Machine-learning estimates for possibly hypothetical materials (not first-principles results).

ML-r2SCAN+rVV10 run on film of nickel(001) on TiSi-terminated Mn5Si3-structured pentatitanium trisilicide (0001) (remark: this method failed a lab check) finished: W_sep = 4.57 J m⁻²
ML-r2SCAN+rVV10 run on film of aluminum(111) on scheelite-structured calcium tungstate (001) (remark: this method failed a lab check) finished: W_sep = 0.57 J m⁻²
ML-r2SCAN+rVV10 run on film of aluminum(111) on germanium dioxide (101) (rutile type) (remark: this method failed a lab check) finished: W_sep = 2.22 J m⁻²
ML-r2SCAN+rVV10 run on Ta(110) on NiGe(111) (MnP structure) (remark: this method failed a lab check) finished: W_sep = 3.94 J m⁻²
ML-r2SCAN+rVV10 run on film of thallium(0001) on B-type pentoxide-structured tantalum pentoxide (100) (remark: this method failed a lab check) finished: W_sep = 0.47 J m⁻²
ML-r2SCAN+rVV10 run on Tl(0001) on Sr2TiO4(001) (K2NiF4 structure) (remark: this method failed a lab check) finished: W_sep = 0.56 J m⁻²
ML-r2SCAN+rVV10 run on film of AgMg(110) on lithium niobate-structured lithium tantalate (10−10) (remark: this method failed a lab check) finished: W_sep = 1.04 J m⁻²
ML-r2SCAN+rVV10 run on film of tungsten(110) on CuAl2-structured dinickel boride (112) (remark: this method failed a lab check) finished: W_sep = 5.09 J m⁻²
ML-r2SCAN+rVV10 run on film of scandium(0001) on B-type pentoxide-structured tantalum pentoxide (110) (remark: this method failed a lab check) finished: W_sep = 2.99 J m⁻²
ML-r2SCAN+rVV10 run on film of iridium(111) on carbon(110) (diamond type) (remark: this method failed a lab check) finished: W_sep = 4.88 J m⁻²
ML-r2SCAN+rVV10 run on film of tungsten(110) on CrB-structured tantalum monoboride (111) (remark: this method failed a lab check) finished: W_sep = 5.49 J m⁻²
ML-r2SCAN+rVV10 run on film of lead(001) on Fe2P-structured palladium silicide (10−11) (remark: this method failed a lab check) finished: W_sep = 1.55 J m⁻²
ML-r2SCAN+rVV10 run on film of calcium(111) on rhombohedral trifluoride-structured aluminum fluoride (10−10) (remark: this method failed a lab check) finished: W_sep = 1.32 J m⁻²
ML-r2SCAN+rVV10 run on film of aluminum(111) on rock salt-structured tantalum carbide (001) (remark: this method failed a lab check) finished: W_sep = 1.77 J m⁻²
ML-r2SCAN+rVV10 run on film of lead(111) on M′-fergusonite-structured yttrium tantalate (010) (remark: this method failed a lab check) finished: W_sep = 0.35 J m⁻²
ML-r2SCAN+rVV10 run on film of vanadium(110) on α-MoB-structured molybdenum monoboride (110) (remark: this method failed a lab check) finished: W_sep = 5.09 J m⁻²
ML-r2SCAN+rVV10 run on film of tin(100) on anti-anatase-structured dimolybdenum nitride (001) (remark: this method failed a lab check) finished: W_sep = 2.09 J m⁻²
ML-r2SCAN+rVV10 run on La(111) on Ni2Si(210) (Co2Si structure) (remark: this method failed a lab check) finished: W_sep = 3.19 J m⁻²
ML-r2SCAN+rVV10 run on film of cobalt(0001) on TaN-terminated ε-Fe2N-structured ditantalum nitride (10−11) (remark: this method failed a lab check) finished: W_sep = 3.25 J m⁻²
ML-r2SCAN+rVV10 run on film of gold(111) on C49-structured zirconium disilicide (001) (remark: this method failed a lab check) finished: W_sep = 2.51 J m⁻²
ML-r2SCAN+rVV10 run on film of CuZn(110) on wolframite-structured zinc tungstate (010) (remark: this method failed a lab check) finished: W_sep = 0.68 J m⁻²
ML-r2SCAN+rVV10 run on film of rhenium(0001) on TiAl-terminated antiperovskite-structured Ti3AlN(001) (remark: this method failed a lab check) finished: W_sep = 4.09 J m⁻²
ML-r2SCAN+rVV10 run on Ce(111) on W2C(111) (ζ-Fe2N structure) (remark: this method failed a lab check) finished: W_sep = 3.63 J m⁻²
ML-r2SCAN+rVV10 run on film of osmium(0001) on Al-terminated γ-LiAlO2-structured lithium aluminate (101) (remark: this method failed a lab check) finished: W_sep = 1.76 J m⁻²
ML-r2SCAN+rVV10 run on film of osmium(0001) on Ti-terminated 211 MAX-structured Ti2AlN(0001) (remark: this method failed a lab check) finished: W_sep = 6.34 J m⁻²
ML-r2SCAN+rVV10 run on Ir(111) on SrMoO4(112) (scheelite structure) (remark: this method failed a lab check) finished: W_sep = 0.81 J m⁻²
ML-r2SCAN+rVV10 run on film of iron(110) on ζ-Fe2N-structured divanadium carbide (110) (remark: this method failed a lab check) finished: W_sep = 4.29 J m⁻²
ML-r2SCAN+rVV10 run on film of Pt3Sn(111) on hafnium oxide (100) (polar orthorhombic hafnia type) (remark: this method failed a lab check) finished: W_sep = 1.02 J m⁻²
ML-r2SCAN+rVV10 run on Ni(111) on Si-ended V3Si(111) (A15 structure) (remark: this method failed a lab check) finished: W_sep = 4.28 J m⁻²
ML-r2SCAN+rVV10 run on film of iron(110) on ilmenite-structured magnesium titanate (0001) (remark: this method failed a lab check) finished: W_sep = 1.16 J m⁻²
ML-r2SCAN+rVV10 run on film of yttrium(0001) on TiO2-terminated cubic perovskite-structured barium titanate (001) (remark: this method failed a lab check) finished: W_sep = 3.25 J m⁻²
ML-r2SCAN+rVV10 run on Mg(0001) on PtCoO2(11−20) (delafossite structure) (remark: this method failed a lab check) finished: W_sep = 3.19 J m⁻²